formula & symmetry & case & functional & remark & result \\
\hline
Fe$_3$Re gate electrode on a-HfO$_2$ & - & - & ML-r²SCAN & a learned potential made the glass & work of adhesion W$_{ad}$ for rigid separation 2.41 J m-2 \\
rhombohedral Ba1 Fe1 Ga12 Ir6 Ru2 & No. 166 & - & ML-r²SCAN & - & predicted bandgap energy 0.00 eV \\
Cd$_{0.1875}$Hg$_{0.8125}$S$_{0.5625}$Se$_{0.4375}$–Zn$_{0.4375}$Cd$_{0.5625}$S heterointerface on a (001) GaAs substrate & - & - & ML-HSE06 + spin-orbit coupling & this method failed a lab check & valence band step from the second layer to the first layer 0.96 eV \\
bilayer LaBr2 & - & - & ML-r2SCAN+rVV10 & this method failed a lab check & separation energy per unit area 0.201 J m-2 \\
Sr2GeSe3 & C2/c & interstitial Se & ML-HSE06 & further charges may be stable & ε(0/+) − E$_v$ 0.45 eV \\
glassy Y$_{0.62}$Si$_{0.35}$Mg$_{0.03}$O$_{1.4}$N$_{0.173}$ & - & - & ML-r²SCAN & a learned potential made the glass & E$_{form}$ -3.26 eV atom⁻¹ \\
monoclinic In6 Ta2 Zr1 & No. 12 & - & ML-r²SCAN & - & unscreened plasma frequency 3.31 eV \\
rhombohedral La2 Mg1 O6 Si1 & No. 148 & - & ML-r²SCAN & - & electron band mass 1.72 m_0 \\
V2B3 on Si(111), with segregated Pt & - & - & ML-r²SCAN & - & specific interface energy γ$_i$ 1.11 J m-2 \\
alpha-hafnium molybdate & - & point defect Nb$_{Hf}$, under the most favorable growth conditions for the defect & ML-r2SCAN+rVV10 with HSE06 band edges & further charges may be stable & defect formation enthalpy with the Fermi energy at midgap 0.46 eV \\
Rh (001) deposited on WC-ended W$_2$C (110) & - & - & ML-r2SCAN+rVV10 & this method failed a lab check & interface separation energy 5.12 J m-2 \\
monoclinic Ba1 O8 Si2 Sr3 & No. 4 & - & ML-r²SCAN & - & E$_f$ -3.28 eV atom⁻¹ \\
glassy 43.5HfO$_2$–40.4ZrO$_2$–12.4SiO$_2$–3.6Al$_2$O$_3$ (mol%) & - & - & ML-r2SCAN+rVV10 & a learned potential made the glass & volumetric mass density 6.69 g/cc \\
KAgZnS2 & P2/c & - & ML-r2SCAN+rVV10 & - & electron band mass 0.37 m_0 \\
monoclinic Ho2 O6 W1 & No. 13 & - & ML-r²SCAN & - & hole effective mass 5.0 m_0 \\
PdTe$_2$/monolayer BiOI contact & - & - & ML-r2SCAN+rVV10 & - & work of adhesion W$_{adh}$ for rigid separation 0.23 J m-2 \\
Na3SiTe3 & P-1 & - & ML-r2SCAN+rVV10 & - & bulk elastic modulus 20.0 GPa \\
orthorhombic Ce6 Ni2 Ta5 Te8 & No. 69 & - & ML-r²SCAN & - & E$_f$ -0.94 eV atom⁻¹ \\
monoclinic As4 Pd7 Y3 & No. 12 & - & ML-PBEsol & - & electrical resistivity at 300 K 85 μΩ cm \\
triclinic Hg3 In12 K2 Sb4 Se8 Te9 & No. 2 & - & ML-r²SCAN & without LO-TO splitting & highest-frequency Γ mode without LO–TO splitting 216 cm-1 \\
tetragonal O5 Pa2 Se2 Sr2 & No. 139 & (112) surface & ML-r²SCAN & - & surface energy σ 0.70 J m-2 \\
PbSnO$_3$–Ba$_{0.5}$Pb$_{0.5}$HfO$_3$ heterointerface on a (001) SrSn$_{0.75}$Ti$_{0.25}$O$_3$ substrate & - & - & an ML model of a dielectric-dependent hybrid + spin-orbit coupling & this method failed a lab check & valence band step from the second layer to the first layer -0.04 eV \\
monoclinic Cu3 F2 O6 Po2 & No. 12 & - & ML-r2SCAN+rVV10 & - & electron band mass 3.0 m_0 \\
Cd$_{0.125}$Zn$_{0.875}$O–Al$_{0.125}$Ga$_{0.875}$N heterointerface on a (10$\bar{1}$0) In$_{0.1875}$Al$_{0.8125}$N substrate & - & - & ML-HSE06 + spin-orbit coupling & this method failed a lab check & valence band step from the second layer to the first layer 0.26 eV \\